Al<sub>3</sub>Sc(111)/PbF<sub>2</sub>(111) by ML-r2SCAN+rVV10 (remark: this method failed a lab check) → interfacial cleavage energy 0.9 J/m2